Machine-learning estimates, not calculations

ML-predicted HSE06 gives a complex of Li substituting for Al and O at an Al site in α-Al2O3 (remark: shallow levels aren't counted) a distance of the +1/0 level below the conduction band of 6.65 eV.

ML-estimated HSE06 predicts that N at an interstitial site immediately neighbouring one Mn atom in an interstitial position in monoclinic HfO2 has a binding energy with pair and constituents neutral of 2.21 eV.

ML-HSE06 gives a nearest-neighbor pair of interstitial sodium and a sodium atom at an interstitial site in zinc-blende GaSb an energy lowering upon pairing, Na_i(+1) + Na_i(+1) + 2 e⁻ → Na_i–Na_i(0) of 0 eV.

ML-estimated HSE06 gives substitutional Ga on the N site in the first coordination shell of the Se-on-N substitution in wurtzite GaN in P63mc a defect-pair binding energy for Ga_N(+1) + Se_N(+1) → Ga_N–Se_N(+2) of -0.02 eV.

ML-estimated HSE06 gives Ga on Hf's site next to In on Hf's site in Hf0.5Zr0.5O2 in hafnia's polar orthorhombic form, with Hf and Zr in alternate (001) planes a binding energy, neutral complex from neutral partners of 0.84 eV.

ML-estimated HSE06 predicts that a nearest-neighbor pair of a Mn atom at an interstitial site and a Si_Mo substitution in 2H-MoS2 in P63/mmc has a binding energy with pair and constituents neutral of 3.43 eV.

ML-estimated HSE06 gives Nb on Al's site next to Sc on Al's site in wurtzite AlN in P63mc a neutral complex dissociation energy of 0.31 eV.

ML-estimated HSE06 gives iron substituting for gallium next to a W_Ga substitution in β-Ga2O3 (remark: shallow levels aren't counted) a transition level below conduction band (+3/+2) of 2.51 eV.